Estimated by a model fitted to DFT

{"compound": "NiTe2(0001) on top of Rb2PtCl6(111)", "method": "ML-predicted r²SCAN+rVV10", "remark": "this method failed a lab check: work of separation", "interface separation energy [J/m2]": 0.3}
{"compound": "KMgF3(110) on top of AlAs(110)", "method": "ML-predicted r²SCAN+rVV10", "interface separation energy [J/m2]": 1.2}
{"compound": "Pm-3m NiAl(110) on Fd-3m Fe3O4(100)", "method": "ML-predicted r²SCAN+rVV10", "interface separation energy [J/m2]": 2}
{"compound": "Cu3Sn(100) on top of Ta2AlC(0001)", "method": "ML-predicted r²SCAN+rVV10", "interface separation energy [J/m2]": 3.8}
{"compound": "Au(111) on top of tetragonal YSi2(001)", "method": "ML-predicted r²SCAN+rVV10", "interface separation energy [J/m2]": 2.3}
{"compound": "Rh(110) on top of AgScSe2(0001)", "method": "ML-predicted r²SCAN+rVV10", "remark": "this method failed a lab check: work of separation", "interface separation energy [J/m2]": 2}
{"compound": "Pt2Ge(10-10) on top of cubic C(110)", "method": "ML-predicted r²SCAN+rVV10", "remark": "this method failed a lab check: work of separation", "interface separation energy [J/m2]": 3.8}
{"compound": "Fm-3m PtIn2(111) on P6/mmm LaGa2(10-11)", "method": "ML-predicted r²SCAN+rVV10", "interface separation energy [J/m2]": 1.9}
{"compound": "Ir2P(110) on top of InS(010)", "method": "ML-predicted r²SCAN+rVV10", "remark": "this method failed a lab check: work of separation", "interface separation energy [J/m2]": 1.8}
{"compound": "WSe2(0001) on top of Cu2O(110)", "method": "ML-predicted r²SCAN+rVV10", "interface separation energy [J/m2]": 0.8}
{"compound": "Ir(110) on top of ZrSi2(021)", "method": "ML-predicted r²SCAN+rVV10", "interface separation energy [J/m2]": 5.1}
{"compound": "CoGe2(110) on top of Y2C(0001)", "method": "ML-predicted r²SCAN+rVV10", "interface separation energy [J/m2]": 3.2}
{"compound": "CoAl(110) on a HfSi2(111) substrate", "method": "ML-predicted r²SCAN+rVV10", "remark": "this method has passed no lab check, and failed one on pairs that react", "work of interfacial separation per unit area [J/m2]": 3.2}
{"compound": "Fm-3m CoSi2(110) on F-43m InAs(110)", "method": "ML-predicted r²SCAN+rVV10", "remark": "this method failed a lab check: work of separation", "interface separation energy [J/m2]": 1.4}
{"compound": "ZrB2(11-20) on top of SmRh(100)", "method": "ML-predicted r²SCAN+rVV10", "interface separation energy [J/m2]": 4.3}
{"compound": "FePt(101) on top of Nb2AlC(0001)", "method": "ML-predicted r²SCAN+rVV10", "interface separation energy [J/m2]": 5}
{"compound": "MoSi2(001) on top of NbIr3(100)", "method": "ML-predicted r²SCAN+rVV10", "interface separation energy [J/m2]": 5.3}
{"compound": "ZrRh3(100) on top of V8N(100)", "method": "ML-predicted r²SCAN+rVV10", "interface separation energy [J/m2]": 5.9}
{"compound": "PrPt2(111) on top of BeO(0001)A", "method": "ML-predicted r²SCAN+rVV10", "remark": "this method failed a lab check: work of separation", "interface separation energy [J/m2]": 2.4}
{"compound": "NbGa3(101) on top of Nb6C5(110)", "method": "ML-predicted r²SCAN+rVV10", "interface separation energy [J/m2]": 3.2}
{"compound": "P4/mmm CuAu(001) on I41/amd Sn(100)", "method": "ML-predicted r²SCAN+rVV10", "interface separation energy [J/m2]": 2.4}
{"compound": "CaCrO4(100) on top of PbF2(111)", "method": "ML-predicted r²SCAN+rVV10", "interface separation energy [J/m2]": 0.7}
{"compound": "ZrH2(101) on top of TmMg(110)", "method": "ML-predicted r²SCAN+rVV10", "interface separation energy [J/m2]": 2.1}
{"compound": "V3Sb(110) on top of Mo3Te4(01-12)", "method": "ML-predicted r²SCAN+rVV10", "interface separation energy [J/m2]": 3}